crystal & symmetry & case & theory & energy to exchange two nearby atoms [eV] \\
\hline
La5Si3 & P63/mcm & Si and La on each other's sites, charge: 0 & ML-DFT (r2SCAN) & 3.67 \\